Machine-learning estimates for materials that may not exist (not first-principles results)

Mn in Ag at 750 K / ML-DFT (r2SCAN) / GB segregation free energy: -0.01 eV
nickel containing dissolved boron at 550 kelvin / ML-DFT (r2SCAN) / GB segregation free energy: -1.63 eV
aluminum containing dissolved iodine at 750 kelvin / ML-DFT (r2SCAN) / GB segregation free energy: -1.77 eV
aluminum containing dissolved tungsten at 800 kelvin / ML-DFT (r2SCAN) / GB segregation free energy: -0.35 eV